These calculated values have been blurred a little, so none is exact

Compound	Space group	Case	Functional	Remark	Result
monoclinic ordered Hf0.5Zr0.5O2	Pc	Si-vacancy pair (Si(Hf)–Vac(Zr)), alloy with ordered site occupancy	approximate HSE06 hybrid DFT	Si_Hf–v_Zr(-4) may not be converged; Si_Hf–v_Zr can rearrange into a lower defect; v_Zr can rearrange into a lower defect	binding energy (positive if they attract) (Si_Hf(0) + v_Zr(-4) → Si_Hf–v_Zr(-4)) 1.29 eV
diamond (carbon)	-	O-O pair (O(C)–O(C))	approximate HSE06 hybrid DFT	-	binding energy (positive if they attract) (O_C(+1) + O_C(+1) → O_C–O_C(+2)) 4.5 eV
alpha-quartz silicon dioxide	P3_221	Ge-O pair (Ge(Si)–O(i))	approximate HSE06 hybrid DFT	-	binding energy (positive if they attract) (Ge_Si(0) + O_i(+1) + h⁺ → Ge_Si–O_i(+2)) 0.97 eV
orthorhombic disilicon dinitride oxide	Cmc2_1	interstitial H (H(i)) diffusion, orthorhombic, charge state +1	approximate r2SCAN meta-GGA	-	migration barrier (along [0 0 1]) 1.18 eV
zinc-blende GaSb	F-43m	Ga on Sb's site next to Si on Sb's site	approximate HSE06 hybrid DFT	-	binding energy (positive if they attract) (Ga_Sb(-2) + Si_Sb(-1) → Ga_Sb–Si_Sb(-3)) -0.46 eV
trigonal germania	P3_121	interstitial Pd (Pd(i)) diffusion, α-quartz, charge state 0	approximate HSE06 hybrid DFT	-	migration barrier (along [0 0 1]) 0.21 eV
baddeleyite-type hafnia	-	Sn-Y pair (Sn(Hf)–Y(Hf))	approximate HSE06 hybrid DFT	-	transition level above valence band (-1/-3) 4.62 eV
wurtzite gallium(III) nitride	P6_3mc	gallium–nitrogen divacancy (Vac(Ga)–Vac(N))	approximate HSE06 hybrid DFT	a lower state of v_Ga–v_N(+2) may be missing	binding energy (positive if they attract) (v_Ga(+1) + v_N(+1) → v_Ga–v_N(+2)) 1.89 eV
hexagonal silicon carbide	P6_3mc	interstitial N (N(i)) diffusion, 4H, charge state -1	approximate r2SCAN meta-GGA	-	migration barrier (within the (0 0 1) plane) 2.36 eV
α-aluminum oxide	R-3c	C-Ca pair (C(Al)–Ca(Al))	approximate HSE06 hybrid DFT	the host may rearrange around C_Al–Ca_Al(+2)	transition level above valence band (+3/+2) 0.03 eV
rocksalt magnesia	-	Sc-vacancy pair (Sc(Mg)–Vac(O))	approximate HSE06 hybrid DFT	-	binding energy (positive if they attract) (between neutral defects) 0.1 eV
cubic cadmium telluride	F-43m	interstitial Ni (Ni(i)) diffusion, zinc-blende, charge state +1, unpaired electrons: 1	approximate r2SCAN meta-GGA	The search reached its limit of time before it had tried every likely hop, so a lower path is likelier than usual	migration barrier (in all three dimensions) 0.45 eV